Neural-network predictions for materials that may not exist

When SrPdTeO6 in I-4, #82 is calculated with ML-r2SCAN, the mean longitudinal polar phonon is 45.9 meV.
When NaInSnO4 in Cmcm, #63 is calculated with ML-r2SCAN, the mean longitudinal polar phonon is 56.5 meV.
We ran ML-r2SCAN on AlGaCu3F3 in P213, #198 and found that its mean longitudinal polar phonon is 32.0 meV.
When ZrTe3O8 in Ia-3 is calculated with ML-r2SCAN, the mean longitudinal polar phonon is 55.7 meV.
When Sr2PbSO6 in P21/c is calculated with ML-r2SCAN, the mean longitudinal polar phonon is 46.2 meV.
We ran ML-r2SCAN on Ba2ZrSe2S2 in Pbam and found that its mean longitudinal polar phonon is 25.9 meV.
We ran ML-r²SCAN+U on Sr4CoTaO8 in Cmmm, #65 and found that its mean longitudinal polar phonon is 62.5 meV.
When Ho4SnTe8Pb in P321 is calculated with ML-r2SCAN, the mean longitudinal polar phonon is 15.1 meV.